Task: estimate the ML-r2SCAN and r2SCAN+rVV10 result for hexagonal Tb3FeGaS7 (P63).
Answer: ε∞ 6.90

Q: What does ML-HSE06 give for monoclinic La2N2Te (C2/c)?
A: The ε∞ is 8.8.

Task: estimate the ML-HSE06 result for Rb2GeF6 (P63mc).
Answer: ε∞ 1.98

Task: estimate the ML-PBEsol+U result for Cr2P4O13 (P21/c).
Answer: ε∞ 3.08

Task: estimate the ML-r2SCAN result for rhombohedral lanthanum(III) telluride (La2Te3) (R-3m).
Answer: ε∞ 7.46

Q: What does ML-r2SCAN and r2SCAN+rVV10 give for rhombohedral NaDyS2 (R-3m)?
A: The ε∞ is 4.83.

Task: estimate the ML-r2SCAN+U and HSE06 result for monoclinic Y2MgZrO6 (P21/c).
Answer: ε∞ 3.90

Task: estimate the ML-r2SCAN result for rhombohedral Re2Cr(BF4)2F6 (R-3).
Answer: r2SCAN electronic dielectric constant 2.44